Estimated by a model fitted to DFT

At the ML-estimated HSE level, a nearest-neighbor P_Hf–Cuᵢ pair in monoclinic hafnia shows a binding energy (positive if they attract) (P_Hf(-1) + Cu_i(+1) → P_Hf–Cu_i(0)) of 1.62 eV. At the estimated HSE level, a nearest-neighbor Ag_Si–Sn_Si pair in silicon-I shows a binding energy (positive if they attract) (Fermi level at mid-gap) of 0.29 eV. At the estimated HSE level, B on Zr's site next to interstitial Cu in monoclinic ZrO2 in P21/c shows a binding energy (positive if they attract) (B_Zr(-1) + Cu_i(-1) → B_Zr–Cu_i(-2)) of 1.65 eV. According to ML-HSE, a nearest-neighbor Cd_Al–Sn_Al pair in alpha-aluminum oxide in No. 167 has a binding energy (positive if they attract) (Cd_Al(-1) + Sn_Al(+1) → Cd_Al–Sn_Al(0)) of 0.59 eV. According to ML-HSE, a nearest-neighbor B_C–Nᵢ pair in 4H-silicon carbide has a binding energy (positive if they attract) (B_C(-1) + N_i(0) → B_C–N_i(-1)) of 0.47 eV. According to ML-HSE, a nearest-neighbor O_In–Va_O pair in cubic indium(III) oxide has a binding energy (positive if they attract) (between neutral defects) of 2.58 eV. At the ML-estimated HSE level, a nearest-neighbor Clᵢ–Naᵢ pair in anatase (titanium dioxide) shows a binding energy (positive if they attract) (Cl_i(-1) + Na_i(+1) → Cl_i–Na_i(0)) of 0.31 eV. At the surrogate HSE level, a nearest-neighbor P_Ge–Liᵢ pair in diamond-cubic germanium shows a binding energy (positive if they attract) (P_Ge(+1) + Li_i(+1) → P_Ge–Li_i(+2)) of -0.38 eV. According to ML-HSE, a nearest-neighbor Br_N–Liᵢ pair in h-boron nitride in No. 194 has a binding energy (positive if they attract) (Br_N(0) + Li_i(0) → Br_N–Li_i(0)) of 1.38 eV. According to ML-estimated HSE, a nearest-neighbor Ga_Zn–Sb_Zn pair in zinc-blende ZnSe in No. 216 has a binding energy (positive if they attract) (between neutral defects) of 0.9 eV. At the surrogate HSE level, Mo on Ga's site next to Si on Ga's site in wurtzite GaN in P63mc shows a binding energy (positive if they attract) (Mo_Ga(0) + Si_Ga(+1) → Mo_Ga–Si_Ga(+1)) of 0.13 eV. At the estimated HSE level, a nearest-neighbor La_Mg–Va_O pair in MgO (magnesium oxide) in No. 225 shows a binding energy (positive if they attract) (La_Mg(+1) + v_O(+2) → La_Mg–v_O(+3)) of -0.75 eV. According to estimated HSE, a nearest-neighbor As_C–Cuᵢ pair in C (carbon) in No. 227 has a binding energy (positive if they attract) (between neutral defects) of 2.6 eV. According to ML-estimated HSE, a nearest-neighbor Clᵢ–Oᵢ pair in CaF₂ (calcium fluoride) in No. 225 has a binding energy (positive if they attract) (between neutral defects) of 0.77 eV. At the ML-predicted HSE level, a nearest-neighbor I_O–Zr_Ga pair in monoclinic gallium(III) oxide shows a binding energy (positive if they attract) (I_O(+1) + Zr_Ga(+1) → I_O–Zr_Ga(+2)) of -0.68 eV. According to ML-HSE, As on N's site next to Ti on Al's site in wurtzite AlN in P63mc has a binding energy (positive if they attract) (As_N(+2) + Ti_Al(+1) → As_N–Ti_Al(+3)) of -0.63 eV. At the estimated HSE level, La replacing Si complexed with a vanadium interstitial defect in ZrSiO₄ (zirconium silicate) in No. 141 shows a binding energy (positive if they attract) (Fermi level at mid-gap) of 1.32 eV. At the surrogate HSE level, a nearest-neighbor Re_Si–Va_O pair in alpha-quartz silica shows a binding energy (positive if they attract) (Re_Si(+1) + v_O(+2) → Re_Si–v_O(+3)) of -0.61 eV. At the ML-estimated HSE level, a nearest-neighbor In_Ga–W_Ga pair in zinc-blende gallium arsenide shows a binding energy (positive if they attract) (In_Ga(0) + W_Ga(+3) → In_Ga–W_Ga(+3)) of -0.07 eV.